Values estimated by a neural network for possibly hypothetical materials

Na2PtO2(001) [Immm]/Sr3BiN(110) [Pm-3m] junction / ML-r2SCAN+rVV10 with HSE06 band edges / valence band step from Sr3BiN to Na2PtO2: -2.15 eV
TaCrMn4 (F-43m) / ML-r2SCAN meta-GGA / modulus of elasticity in shear: 94 GPa
CaHf4N6 (C2/m) / ML-r2SCAN meta-GGA / bulk modulus B: 169 GPa
GaAl3O6 (R-3), interstitial cobalt / an ML model of the study of a defect (r2SCAN, against HSE06's band edges, with one trapped carrier's self-interaction removed) (remark: further charges may be stable) / defect formation energy E_f (EF at midgap, most favorable chemical potentials): 4.04 eV